# Estimates from a network trained on simulations for real and hypothetical materials (not simulated directly)

ML-r2SCAN run on Cu2InAlSe2S2 (space group P1), at 300 K finished: percentage of the inverse lifetime of heat-carrying phonons due to four-phonon collisions = 13.4
ML-r2SCAN+U run on MnO5W2 (space group Pbcn) finished: conduction-band effective mass along c = 1.96 m₀